Surrogate-model predictions for real and hypothetical materials (not simulated directly)

According to ML-DFT (r2SCAN), In₆PtCa₂ (P3̄m1) has a shear modulus of elasticity of 15.3 GPa.

According to an ML model of a dielectric-dependent hybrid+SOC, the β-AlGaO₃–β-AlGa₀.₇₅In₀.₂₅O₃ heterointerface, strained to β-AlGaO₃ (010) (remark: this method failed a lab check) has a ΔEc (β-AlIn₀.₂₅Ga₀.₇₅O₃ relative to β-AlGaO₃) of -0.57 eV.